Crystal	Space group	Case	Method	Remark	Result
AuIr₃Zn₂	P6/mmm, No. 191	-	ML-r2SCAN meta-GGA	-	net magnetic moment 0.001 μB/atom
Ca4MoPd2Pt6	F-43m	-	ML-r2SCAN meta-GGA	-	largest atomic moment 1.34 μB
PtPbBi	P2/m, No. 10	-	ML-r2SCAN meta-GGA	-	net magnetic moment 0.000 μB/atom
C₁₇H₁₄BrNO₄	Imma, No. 74	-	ML-r2SCAN+rVV10	-	distance to the next valence band 0.008 eV
Mg9TiGa24Fe2	P63/mmc	-	ML-r2SCAN meta-GGA	-	interband ε2 (1 eV) 73
Ca₁₁La₇ZnP₇Se₁₂	R3m, No. 160	at T = 300 K	ML-r2SCAN+rVV10	-	median speed (heat carriers) 2.29 km/s
SrAuAl2	Cmcm	-	ML-r2SCAN meta-GGA	-	Debye temperature 284 K
MgRuF₅	C2/c, No. 15	-	ML-r2SCAN+U shifted to the HSE06 gap	-	birefringence at 589 nm 0.090
GaAsSb (Sb fraction 0.375)/indium phosphide interface grown on Zn₀.₀₆₂₅Cd₀.₉₃₇₅Se(110)	-	-	ML-HSE06 + SOC	-	predicted first layer's gap 0.259 eV
Pd₅GeSb	P4/mmm, No. 123	-	ML-r2SCAN meta-GGA	probably metallic, and in good metals electrons carry most of the heat	minimum lattice thermal conductivity 0.759 W/(m K)
glassy TiO₂-Al₂O₃-HfO₂ (26.6 mol% Al₂O₃ and 12.7 mol% HfO₂, balance TiO₂)	-	-	ML-r2SCAN with HSE06's shift	a learned potential made the glass; this method failed a lab check	refractive index at 633 nm 2.098
P	Fd-3m, No. 227	tellurium on a lattice site (TeP)	ML-DD-RSH-CAM	further charges may be stable	transition level below conduction band (0/-1) 0.07 eV